Machine-learning estimates, not calculations

With ML-hybrid DFT (HSE06), we obtain for interstitial Zr diffusion in zinc-blende ZnTe (2+ charge state) a migration barrier of 1.5 eV.
With estimated hybrid DFT (HSE06), we obtain for Ga migration by the interstitial mechanism in Y3Al5O12 in Ia-3d (garnet, charge +3) a migration barrier of 0.89 eV.
Calculations on Au migration by the vacancy mechanism in C in Fd-3m (diamond-cubic, on C's site, paired with a vacancy of C, charge -1) with ML-estimated hybrid DFT (HSE06) yield a migration barrier of 9.67 eV.
Calculations on Hf migration by the interstitial mechanism in InP in F-43m (zinc-blende, charge +1) with estimated DFT (r2SCAN) yield a migration barrier of 1.47 eV.
Calculations on Cu migration by the interstitial mechanism in MgO in Fm-3m (rock-salt, charge -1) with ML-DFT (r2SCAN) yield a migration barrier of 0.65 eV.
Calculations on interstitial N diffusion in rhombohedral YOF (1+ charge state) with estimated hybrid DFT (HSE06) yield a migration barrier of 1.62 eV.
With ML-DFT (r2SCAN), we obtain for interstitial Hf diffusion in tetragonal SnO (3+ charge state) a migration barrier of 1.21 eV.
With ML-DFT (r2SCAN), we obtain for interstitial Ti diffusion in monoclinic ZrO2 (3+ charge state) a migration barrier of 2.46 eV.
With ML-estimated DFT (r2SCAN), we obtain for interstitial Mo diffusion in tetragonal SrTiO3 (2+ charge state) a migration barrier of 1.75 eV.
With ML-DFT (r2SCAN), we obtain for N migration by the interstitial mechanism in GeO2 in P3121 (α-quartz, charge -3) a migration barrier of 1.57 eV.
Calculations on diffusion of C-site S via C vacancies in 3C-SiC (2- charge state) with ML-predicted hybrid DFT (HSE06) yield a migration barrier of 4.41 eV.
Calculations on interstitial C diffusion in β-Ga2O3 (2+ charge state) with ML-predicted hybrid DFT (HSE06) yield a migration barrier of 1.34 eV.